Within ML-HSE06+SOC, the junction between InAs and Zn₀.₅Cd₀.₅S₀.₁₂₅Se₀.₄₃₇₅Te₀.₄₃₇₅ grown on GaSb(001) (remark: this method failed a lab check) is found to have a ΔEv (InAs relative to Zn₀.₅Cd₀.₅S₀.₁₂₅Se₀.₄₃₇₅Te₀.₄₃₇₅) of 0.38 eV.

Within ML-HSE06+SOC, the junction between AlₓGa₁₋ₓAs (x = 0.5625) and Zn₀.₂₅Cd₀.₁₈₇₅Mg₀.₅₆₂₅Se grown on In₀.₂₅Al₀.₇₅As(001) (remark: this method failed a lab check) is found to have a ΔEv (Al₀.₅₆₂₅Ga₀.₄₃₇₅As relative to Zn₀.₂₅Cd₀.₁₈₇₅Mg₀.₅₆₂₅Se) of 1.19 eV.